Properties predicted by machine learning (not first-principles results).

Calculations on a tetragonal Ba2OTe(001)/monoclinic MgGeO3(110) junction with ML-r2SCAN+rVV10 yield a dipole potential step across the interface of -0.68 eV.

With ML-r2SCAN+rVV10, we obtain for a B2 HoRh(110)/pyroxene-type BiGaO3(001) junction a dipole potential step across the interface of -0.94 eV.

Calculations on an orthorhombic MoO3(100)/zinc-blende ZnTe(110) junction with ML-r2SCAN+rVV10 yield a dipole potential step across the interface of 1.28 eV.

With ML-r2SCAN+rVV10, we obtain for P-3m1 MgCl2(0001) on Fm-3m CaF2(110) a dipole potential step across the interface of -0.07 eV.

Calculations on Pnnm OsAs2(010) on P21/c SrBiO3(010) with ML-r2SCAN+rVV10 yield a dipole potential step across the interface of 0.78 eV.

With ML-r2SCAN+rVV10, we obtain for a tetragonal Cu2HgSiTe4(110)/orthorhombic V2MoO8(010) junction a dipole potential step across the interface of -1.51 eV.

With ML-r2SCAN+rVV10, we obtain for a tetragonal CuMnAs(100)/hexagonal MoS2(0001) junction a dipole potential step across the interface of -0.52 eV.

Calculations on Fm-3m SrSe(100) on C2/c Lu2SiO5(20-1) with ML-r2SCAN+rVV10 yield a dipole potential step across the interface of -0.18 eV.

Calculations on a tetragonal ThOTe(001)/cubic Ge(110) junction with ML-r2SCAN+rVV10 yield a dipole potential step across the interface of 0.10 eV.

Calculations on an orthorhombic InGaN2(110) [wurtzite (10-10)]/tetragonal CuGaS2(110) junction with ML-r2SCAN+rVV10 yield a dipole potential step across the interface of -0.84 eV.

With ML-r2SCAN+rVV10, we obtain for a cubic SrS(100)/cubic NaBr(100) junction a dipole potential step across the interface of -0.24 eV.

Calculations on a tetragonal Sr2TiO4(110)/spinel ZnAl2S4(110) junction, lattice match 2 with ML-r2SCAN+rVV10 yield a dipole potential step across the interface of -1.45 eV.

Calculations on a rhombohedral CsGeI3(11-20)/cubic SrCl2(110) junction with ML-r2SCAN+rVV10 yield a dipole potential step across the interface of 0.15 eV.

Calculations on Fm-3m Li2S(110) on Cmc21 ZrGeTe4(010) with ML-r2SCAN+rVV10 yield a dipole potential step across the interface of -0.13 eV.

Calculations on a rhombohedral RbDyO2(0001)/rock-salt MgO(100) junction with ML-r2SCAN+rVV10 yield a dipole potential step across the interface of -0.16 eV.

With ML-r2SCAN+rVV10, we obtain for a hexagonal NbN(10-10)/tetragonal BaCu2O2(001) junction, lattice match 2 a dipole potential step across the interface of 2.16 eV.